Predictions of a model fitted to DFT for materials that may not exist:

ML-HSE06 run on Lu7Hf3Ti14Si7C8 (space group P-3m1) finished: estimated band gap Eg = 0.00 eV